A fitted model's guesses for real and hypothetical materials (not first-principles results).

Calculations on ScRh3 on 6H-SiC(000-1) with ML-r2SCAN with HSE06 band edges (remark: this method failed a lab check) yield an n-type SBH of 0.92 eV. Calculations on the ErS/AlN(10-10) interface with ML-r2SCAN with HSE06 band edges (remark: this method failed a lab check; 4f levels left out) yield an n-type SBH of 2.18 eV. Calculations on the NbCr2/AlGaN2(000-1) interface with ML-r2SCAN with HSE06 band edges (remark: this method failed a lab check) yield an n-type SBH of 1.50 eV. With ML-r2SCAN with HSE06 band edges, we obtain for the Ta2Ni/α-Ga2O3(11-20) interface (remark: this method failed a lab check) an n-type SBH of 0.24 eV. Calculations on the Pd2As/AlSb(001) interface with ML-r2SCAN with HSE06 band edges (remark: this method failed a lab check) yield an n-type SBH of 0.98 eV. With ML-r2SCAN with HSE06 band edges, we obtain for the MoSi2/diamond(111) interface (remark: this method failed a lab check) an n-type SBH of 4.40 eV. With ML-r2SCAN with HSE06 band edges, we obtain for the WIr3/ZnTe(110) interface (remark: this method failed a lab check) an n-type SBH of 1.03 eV. Calculations on Sc3In on AlN(10-10) with ML-r2SCAN with HSE06 band edges (remark: this method failed a lab check) yield an n-type SBH of 2.37 eV. With ML-r2SCAN with HSE06 band edges, we obtain for the TiPt3/AlN(0001) interface (remark: this method failed a lab check) an n-type SBH of 3.29 eV. With ML-r2SCAN with HSE06 band edges, we obtain for the ZrGe/AlAs(001) interface (remark: this method failed a lab check) an n-type SBH of 0.73 eV. Calculations on the Y/GaN(10-10) interface with ML-r2SCAN with HSE06 band edges (remark: this method failed a lab check) yield an n-type SBH of 0.71 eV. With ML-r2SCAN with HSE06 band edges, we obtain for the NbRh/SiGe(110) interface (remark: this method failed a lab check) an n-type SBH of 0.70 eV.